La4NScZnZr4 (space group Pmmm, no. 47) | ML-r²SCAN | G-modulus: 33.6 GPa
B5ZnZr3 (space group Cmcm, no. 63) | ML-r²SCAN | G-modulus: 181 GPa
BeCu2O2 (space group I4/mmm, no. 139) | ML-r²SCAN+U | heat of formation: -1.34 eV per atom
Ga2MnSi3 (space group Cmmm, no. 65) | ML-r²SCAN | estimated energy band gap: 0.00 eV